Estimates for ideal, clean interfaces

FeNi(101) grown on Cu₃Ge(100) by estimated r2SCAN+rVV10 => work of separation (WoS) 3.68 J/m^2
CoB(110) grown on YSe(100) by estimated r2SCAN+rVV10 => work of separation (WoS) 2.53 J/m^2
P63/mmc Sr(10-10) on Pmc21 AlInN2(010) [wurtzite (10-10)] by estimated r2SCAN+rVV10 (remark: this method failed a lab check: work of separation) => work of separation (WoS) 2.16 J/m^2
I-4 ZnAl2Se4(100) on Cmc21 SrBi2Ta2O9(100) by estimated r2SCAN+rVV10 => work of separation (WoS) 1.05 J/m^2
ZnSe(110) grown on NaLuS₂(0001) by estimated r2SCAN+rVV10 => work of separation (WoS) 0.24 J/m^2
P-31m Ta2N(0001) on Pm-3m VIr3(111) by estimated r2SCAN+rVV10 => work of separation (WoS) 6.16 J/m^2
IrO₂(100) grown on HgCdTe₂(112) [zincblende (110)] by estimated r2SCAN+rVV10 (remark: this method failed a lab check: work of separation) => work of separation (WoS) 1.18 J/m^2
Mg(0001)/LaAlO₃(112̄0) interface by estimated r2SCAN+rVV10 (remark: this method failed a lab check: a work of adhesion's change between two substrates) => interfacial cleavage energy 0.91 J/m^2
Ni(001)/C49-type TiSi₂(010) interface by estimated r2SCAN+rVV10 (remark: this method has passed no lab check, and failed one on pairs that react) => interfacial cleavage energy 4.34 J/m^2
Nb₂C(011) grown on ThTe(110) by estimated r2SCAN+rVV10 => work of separation (WoS) 2.08 J/m^2
Pm-3m YMg(111) on P42/mnm RuO2(101) by estimated r2SCAN+rVV10 => work of separation (WoS) 7.09 J/m^2
Ga(010)/LiCl(001) interface by estimated r2SCAN+rVV10 (remark: this method failed a lab check: a work of adhesion's change between two substrates) => interfacial cleavage energy 0.26 J/m^2
Cu(110) grown on Gd₂BiO₂(101) by estimated r2SCAN+rVV10 => work of separation (WoS) 1.59 J/m^2
ZrB₁₂(111) grown on CuAu(110) by estimated r2SCAN+rVV10 => work of separation (WoS) 3.25 J/m^2
Pm-3m Fe4N(110) on P31c Si3N4(10-10) by estimated r2SCAN+rVV10 (remark: this method failed a lab check: work of separation) => work of separation (WoS) 3.18 J/m^2
ThIr₅(101̄0) grown on YGe(001) by estimated r2SCAN+rVV10 => work of separation (WoS) 3.91 J/m^2